Q: What does ML-r²SCAN give for Sn$_7$Be$_8$TiAs$_{16}$ (space group #82)?
A: The static k value is 13.3.